These notes report only estimates from a machine-learned model of what the named methods would give, not calculations or measurements. Some random noise has been added.

Method: ML-estimated HSE06; property: binding energy (neutral defects, positive if bound); structure: scandium in an interstitial position paired with sulfur at the germanium position (Sc<sub>i</sub>–S<sub>Ge</sub>) in zinc-blende SiGe (F-43m, ordered mixed crystal); value: 1.9 eV.
For the segregation energy of interstitial Mo where Cu3Se2 meets Si (110) (remark: an idealized interface), ML-estimated r2SCAN yields -2.36 eV.
Method: ML-estimated r2SCAN; property: work of separation (relaxed, with the impurity staying on whichever surface gives the lower energy); structure: a layer of Ag (111) on a substrate of Ca-terminated CaSnO3 (010) with F at a coverage of 3/4 ML sandwiched between them (remark: not checked against measurements); value: 1.05 J m-2.
For an added Ni atom on top of the layer as a nearest neighbour of one As atom in place of a host S atom in WS2 monolayer, the ML-estimated HSE06 pair binding energy (energy of the isolated neutral defects minus that of the neutral pair) is 2.2 eV.
Going by ML-estimated r2SCAN, the relaxed work of adhesion for the Nb (110)/LaScO3 (010) boundary decorated with C at an areal density of 12.2 nm^-2 (remark: not checked against measurements) should be 2.0 J m-2.
With ML-estimated HSE06, the binding energy (neutral pair from neutral constituents, positive means attraction) for S incorporated on the O sublattice paired with N incorporated on the O sublattice (S<sub>O</sub>–N<sub>O</sub>) in rhombohedral lanthanum aluminium oxide is -0.2 eV.
If ML-estimated r2SCAN is used for an interstitial H atom at the TiPt3 (relaxed from COD 1539263)/Si (110) interface (remark: an idealized interface), the resulting segregation energy (minimum dopant energy over interface sites minus its energy within the semiconductor) is -0.79 eV.
The table lists the ML-estimated r2SCAN impurity-modified work of separation for Bi (0001) in contact with WO3 (-101) across an interface containing C at 9.7 atoms per nm² (remark: not checked against measurements) as 0.7 J m-2.
